orthorhombic Gd3SbO7 in Cmcm, orthorhombic | ML-r²SCAN | elastic modulus (E) 225 GPa
orthorhombic In2SnO5 in Cmcm, orthorhombic | ML-HSE | average volume per atom 14.3 Å3/atom